F-43m SiC(110) on R-3 NaBiO3(0001); ML-r2SCAN+rVV10 with HSE06 band edges; CBM of SiC relative to NaBiO3: 1.58 eV
TlCl (110)/Ca2ZnN2 (001) interface; ML-r2SCAN+rVV10 with HSE06 band edges; CBM of TlCl relative to Ca2ZnN2: -1.35 eV
CaMoO4 (001)/Zn3P2 (001) interface; ML-r2SCAN+rVV10 with HSE06 band edges; CBM of CaMoO4 relative to Zn3P2: -0.76 eV
Pnma GdAlO3(110) on I-42d CuInS2(101); ML-r2SCAN+rVV10 with HSE06 band edges (remark: 4f levels left out); CBM of GdAlO3 relative to CuInS2: 3.02 eV
NaCl (110)/SrS2 (001) interface; ML-r2SCAN+rVV10 with HSE06 band edges; CBM of NaCl relative to SrS2: 1.93 eV
SrZrN2 (10-14)/AlN (11-20) interface, coincidence cell 2; ML-r2SCAN+rVV10 with HSE06 band edges; CBM of SrZrN2 relative to AlN: -3.22 eV
La2SiO5 (10-1)/Nb2O5 (001) interface; ML-r2SCAN+rVV10 with HSE06 band edges; CBM of La2SiO5 relative to Nb2O5: 2.79 eV
LaYO3 (001)/AlGaN2 (100) [wurtzite (11-20)] interface; ML-r2SCAN+rVV10 with HSE06 band edges; CBM of LaYO3 relative to AlGaN2: 0.98 eV
ZnP2 (001)/GdVO4 (110) interface; ML-r2SCAN+rVV10 with HSE06 band edges (remark: 4f levels left out); CBM of ZnP2 relative to GdVO4: 0.99 eV
Cs2PtCl6 (111)/SrS (100) interface; ML-r2SCAN+rVV10 with HSE06 band edges; CBM of Cs2PtCl6 relative to SrS: -2.32 eV
monoclinic Ga2O3 (100)/hexagonal MoTe2 (0001) interface; ML-r2SCAN+rVV10 with HSE06 band edges; CBM of Ga2O3 relative to MoTe2: 0.17 eV
Cmcm Ta3N5(110) on Fm-3m K2Se(110); ML-r2SCAN+rVV10 with HSE06 band edges; CBM of Ta3N5 relative to K2Se: -0.76 eV
trigonal GeO2 (10-10)/TiO2 (110) (P42/mnm) interface, coincidence cell 2; ML-r2SCAN+rVV10 with HSE06 band edges; CBM of GeO2 relative to TiO2: 1.04 eV
Ag2GeS3 (010)/MgAl2O4 (111) interface; ML-r2SCAN+rVV10 with HSE06 band edges; CBM of Ag2GeS3 relative to MgAl2O4: -3.68 eV
P63/mmc GaS(0001) on I41/a CaWO4(112); ML-r2SCAN+rVV10 with HSE06 band edges; CBM of GaS relative to CaWO4: -0.98 eV
P42/nmc ZrO2(001) on P4/nmm BiOF(001); ML-r2SCAN+rVV10 with HSE06 band edges; CBM of ZrO2 relative to BiOF: 1.32 eV
Er2O2Se (0001)/cubic CdS (110) interface, coincidence cell 2; ML-r2SCAN+rVV10 with HSE06 band edges (remark: 4f levels left out); CBM of Er2O2Se relative to CdS: 1.85 eV
Ba2CaWO6 (101)/BeO (11-20) interface; ML-r2SCAN+rVV10 with HSE06 band edges; CBM of Ba2CaWO6 relative to BeO: -3.64 eV
SnS2 (0001)/ZnF2 (101) interface; ML-r2SCAN+rVV10 with HSE06 band edges; CBM of SnS2 relative to ZnF2: -1.77 eV
WSe2 (0001)/SrMg2Sb2 (10-11) interface; ML-r2SCAN+rVV10 with HSE06 band edges; CBM of WSe2 relative to SrMg2Sb2: -0.93 eV
AgAlS2 (101)/PbF4 (001) interface; ML-r2SCAN+rVV10 with HSE06 band edges; CBM of AgAlS2 relative to PbF4: 2.45 eV
Fm-3m Cs2TeBr6(100) on I4mm BaSrTi2O6(110) [perovskite (100)]; ML-r2SCAN+rVV10 with HSE06 band edges; CBM of Cs2TeBr6 relative to BaSrTi2O6: -0.18 eV
CuAlSe2 (101)/KCuO2 (110) interface; ML-r2SCAN+rVV10 with HSE06 band edges; CBM of CuAlSe2 relative to KCuO2: 0.66 eV
Rb2PtCl6 (110)/WSe2 (0001) interface; ML-r2SCAN+rVV10 with HSE06 band edges; CBM of Rb2PtCl6 relative to WSe2: -0.98 eV